Estimates for ideal, clean interfaces

P-3m1 CaMg2N2(10-11) on Pnma MgB4(001) was studied in ML-estimated r2SCAN+rVV10, where its work of separation equals 2.08 J m⁻².
ζ-Fe2N-type V2C(010)/rock-salt NiO(100) was studied in ML-estimated r2SCAN+rVV10 (remark: this method failed a lab check: work of separation), where its work of separation equals 1.74 J m⁻².
L12 TmIn3(110)/cubic Si(110) was studied in ML-estimated r2SCAN+rVV10 (remark: this method failed a lab check: work of separation), where its work of separation equals 2.13 J m⁻².
rutile-type RuO2(100)/half-Heusler TmNiSb(110) was studied in ML-estimated r2SCAN+rVV10 (remark: this method failed a lab check: work of separation), where its work of separation equals 2.91 J m⁻².
Within ML-estimated r2SCAN+rVV10, fcc Cu(110)/hexagonal Na3As(10-10) (remark: this method failed a lab check: work of separation) is found to have a work of separation of 1.07 J m⁻².
Within ML-estimated r2SCAN+rVV10, TiN(001) on TaN-ended Ta2N(10−11) (ε-Fe2N structure) (remark: this method has passed no lab check, and failed one on pairs that react) is found to have a work of separation of 1.82 J m⁻².
Within ML-estimated r2SCAN+rVV10, R-3m Sb(01-15) on I4/mmm Ba2ZrO4(001) (remark: this method failed a lab check: work of separation) is found to have a work of separation of 0.44 J m⁻².
face-centered cubic Au(100)/cubic CsH(110) was studied in ML-estimated r2SCAN+rVV10 (remark: this method failed a lab check: work of separation), where its work of separation equals 1.1 J m⁻².